## CaPtGa2Al [Imm2]
ML-r²SCAN results
bulk modulus B_0: 87 GPa

## Ag2ScAlO4 [P-3m1]
ML-r²SCAN results
rigidity modulus: 44.3 GPa

## film of Ti5Sn3 on O-terminated diamond(001)
ML-r²SCAN results
interface energy: -5.01 J m-2

## AgSi(PO4)2 [C2/m]
ML-HSE06 results
high-frequency dielectric constant ε_∞: 3.61

## non-crystalline Si–Al–O–N (24.1 at.% Si, 14.8 at.% Al, 42.8 at.% O and 18.3 at.% N)
ML-r²SCAN results
remark: a learned potential made the glass
static relative permittivity: 6.86

## silicon-antimony-tellurium glass (35 at.% Si, 49 at.% Sb and 16 at.% Te)
ML-HSE06 results
remark: a learned potential made the glass
estimated band gap excluding tail states: 1.32 eV

## RuIrSb4P6O6F26 [P1]
ML-r²SCAN+rVV10 results
ΔE_f: -2.26 eV/atom

## non-crystalline Si21.2Ge10.6Ba2.4O65.9
ML-r²SCAN+rVV10 results
remark: a learned potential made the glass
mass density: 2.98 g cm⁻³

## amorphous W50C40Ge10 oxide
ML-r²SCAN+rVV10 results
remark: a learned potential made the glass
formation energy E_f: -2.12 eV/atom

## amorphous Al0.6Zr0.4O1.7 on InP
ML-r²SCAN with hybrid band edges results
remark: a learned potential made the glass; this method failed a lab check
CBO (insulator − the semiconductor): 2.66 eV

## Cu3NbS4 [P-43m], W replacing Nb
ML-HSE06 results
remark: further charges may be stable
charge-state transition level (0/-1) referenced to the VBM: 2.56 eV

## amorphous Co57Mg43 oxide
ML-r²SCAN with HSE06's shift results
remark: a learned potential made the glass; this method failed a lab check
estimated optical band gap E_g from the Tauc plot: 3.75 eV

## Os4ZnGa6Si [P4mm]
ML-r²SCAN results
bulk modulus B_0: 202 GPa

## Ga2Si2O7 [P21]
ML-r²SCAN results
rigidity modulus: 58 GPa

## Sr2BiHfO6 [P21/c], (1 0 -1)-oriented surface
ML-r²SCAN results
workfunction: 4.62 eV

## Ca2TiO4 [P4122], neutral vacant Ti site, Ti-rich limit
ML-r²SCAN results
defect formation enthalpy ΔH_f: 14.88 eV